AuPb<sub>3</sub>Si(201) (space group C2/m) | ML-r2SCAN+rVV10 | γ<sub>surf</sub> 0.5 J m⁻²
Na<sub>2</sub>TiO<sub>3</sub>(110) (space group C2/c) | ML-r2SCAN | γ<sub>surf</sub> 0.7 J m⁻²
a-SiO<sub>2</sub>/a-HfO<sub>2</sub> (oxide layer: 75% W + 25% Ti) | ML-r2SCAN (remark: a learned potential made the glass; this method failed a lab check; the HfO2 is largely crystalline) | threshold voltage shift -0.19 V
In<sub>7</sub>BSb<sub>8</sub> (space group F-43m), single B ↔ In site swap, charge: 0 | ML-r2SCAN+rVV10 | formation energy of a close antisite pair 1.8 eV
Ba<sub>2</sub>ZnO<sub>3</sub>(010)/MoO<sub>3</sub>(100) | ML-r2SCAN+rVV10 (remark: this method failed a lab check) | work of separation 0.7 J m⁻²
Cu(100)/KTaO<sub>3</sub>(110), coincidence cell 3 | ML-r2SCAN+rVV10 (remark: this method failed a lab check) | work of separation 0.9 J m⁻²
SrCa<sub>2</sub>HfPt (space group C222) | ML-r2SCAN | E<sub>form</sub> -0.4 eV/atom
SrYAuTeSe<sub>2</sub> (space group Cmcm) | ML-r2SCAN+rVV10 | valence-band hole effective mass 0.5 mₑ
K<sub>2</sub>Nb<sub>2</sub>Br<sub>3</sub>Cl<sub>9</sub> (space group P-1) | ML-r2SCAN and r2SCAN+rVV10 | static dielectric constant 8
Na<sub>5</sub>ClBr<sub>4</sub> (space group I4<sub>1</sub>22) | ML-r2SCAN+rVV10 | valence-band hole effective mass 2.7 mₑ
RbYGeO<sub>4</sub> (space group Pnma) | ML-r2SCAN | electronic contribution to the dielectric constant 3.1
Sn<sub>2</sub>N (space group P4/mmm), neutral vacant nitrogen site, in the nitrogen-rich limit | ML-r2SCAN | defect formation enthalpy ΔH<sub>f</sub> 0.2 eV
β-Al0.75In0.25GaO3/β-Al0.75Ga1.25O3 on β-Al1.25Ga0.75O3(010) | an ML model of a dielectric-dependent hybrid + spin-orbit coupling (remark: this method failed a lab check) | conduction band offset of β-Al<sub>0.75</sub>Ga<sub>1.25</sub>O<sub>3</sub> with respect to β-Al<sub>0.75</sub>In<sub>0.25</sub>GaO<sub>3</sub> 0.4 eV
C2/m Ni3Sn4(20-1) on I-42d AgInTe2(001) | ML-r2SCAN+rVV10 with HSE06 band edges (remark: this method failed a lab check) | Schottky barrier to the conduction band 0.5 eV
BeNb<sub>4</sub>Hg<sub>3</sub>O<sub>14</sub> (space group P-3) | ML-r2SCAN (remark: without LO-TO splitting) | highest optical phonon frequency at Γ 898 cm⁻¹
YZn<sub>12</sub> (space group I4/mmm) | ML-r2SCAN | resistivity ρ at 300 K 10 μΩ-cm